Machine-learning estimates, not calculations

Compound  Case  Method  Remark  Transition level above valence band (+2/+1) [eV]
4H-SiC  complex formed by substitutional Ge on the C site and substitutional vanadium on the Si site  ML-predicted hybrid DFT (HSE06)  shallow levels aren't counted  0.08